Values estimated by a neural network (not simulated directly):

Crystal  Space group  System  Method  Remark  Result
Mn₁₅MoO₁₆  I4̄2m, No. 121  -  ML-r2SCAN  -  largest atomic magnetic moment 4.1 Bohr magnetons
Mn₂Ta₂O₇  C2/m, No. 12  -  ML-r2SCAN shifted to the HSE06 gap  -  ideal PCE at 0.5 μm absorber thickness (direct transitions only) 0.0 %
Cs2Li3VO4  Ibam  -  ML-r2SCAN  -  r²SCAN bandgap excluding SOC 1.48 eV
Y₄RuPd₃  P4/mmm, No. 123  -  ML-r2SCAN  -  volumetric mass density 7.73 g/cm³
Rb₄TlF₅  I4/m, No. 87  -  ML-r2SCAN  -  gap to the next-higher conduction band 0.45 eV
CoAuO₂  Cmmm, No. 65  -  ML-r2SCAN  -  mean vibrational frequency 354 cm⁻¹
MgCo₃B  Pm3̄m, No. 221  -  ML-r2SCAN  -  ε″(633 nm) 21.3
GaSnIrS₂  Cm, No. 8  -  ML-r2SCAN  -  r²SCAN bandgap excluding SOC 1.07 eV
Cs₄OFCl  Cmcm, No. 63  -  ML-r2SCAN+SOC  -  conduction-band spin splitting 0.0 meV
Sc₂Mn₄Cu₉Si₃  P4/mmm, No. 123  -  ML-r2SCAN  -  ε_2 at 1 eV excluding the intraband (Drude) term 36.9
Sr₅Se₇  C2/m, No. 12  -  ML-r2SCAN+rVV10  -  crystal binding energy relative to isolated atoms 4.27 eV atom⁻¹
LaBiO₃  P2₁/m, No. 11  -  ML-HSE06  -  optical anisotropy Δn 0.134
ordered Mg₀.₅Hg₀.₅O  R3m, No. 160  -  ML-r2SCAN  -  c-axis hole mass m_h,c 3.1 m_e
Ba₂PO₃N  Pnma, No. 62  C replacing N (C_{N})  ML-HSE06  further charges may be stable  donor ionization energy (+/0) 3.68 eV
C4H6TlN3O5  I41/amd  -  ML-r2SCAN+rVV10 shifted to the HSE06 gap  -  long-wavelength birefringence 0.087
Sn₂FeTeO₆  P1, No. 1  -  ML-r2SCAN+U  -  frequency of the highest longitudinal optical (LO) mode at the Γ point 683 cm⁻¹
LuAlTeO₆  P3̄1c, No. 163  calculated at 300 K  ML-r2SCAN  -  constant-volume heat capacity 2.52 MJ/(m³ K)
MgW₂Si₄O₁₂  C2, No. 5  -  ML-r2SCAN+U and HSE06  -  absolute value of the hydrostatic piezoelectric charge coefficient 0.76 pC/N
MoCoP  Pnma, No. 62  -  ML-r2SCAN  -  ε′(633 nm) 6.9
Sc₃Pd₉Zn₂  Immm, No. 71  -  ML-r2SCAN  -  unscreened free-electron (Drude) plasma energy 3.72 eV
K₂NaFe(CN)₆  P2₁/c, No. 14  -  ML-r2SCAN shifted to the HSE06 gap  -  static refractive index n(0) 1.584
SrNb₂F₁₁  Ibam, No. 72  -  ML-r2SCAN  -  absorption cross section per particle volume (C_abs/V) for a small sphere immersed in water, 700 to 1350 nm 3.34 μm²/μm³
Ca₂AuGa₅  Cmcm, No. 63  -  ML-r2SCAN  -  predicted band gap with SOC 0.00 eV
SrMg₁₄Zn₂Fe₅O₂₅  P3, No. 143  -  ML-r2SCAN+U  -  max. phonon frequency 706 cm⁻¹